Crystal	Space group	System	Functional	Remark	Result
GeIn4O7	Pmn2_1	(010) surface plane	ML-DFT (r2SCAN)	-	E_vac − E_VBM 6.09 eV
barium actinium gallium telluride (Ba2AcGaTe5)	C2/m	antisite barium on the actinium sublattice	ML-hybrid DFT (HSE06)	further charges may be stable	ε(0/−1) − Ev 0.15 eV
Ag(111)/monolayer α-In2Se3 (tetrahedral In down)	-	-	ML-r2SCAN+rVV10 with HSE06 band edges	this method failed a lab check	ΦBn 0.17 eV
SrAgGa2Al	I-4m2	-	ML-DFT (r2SCAN)	-	formation energy per atom -0.41 eV atom⁻¹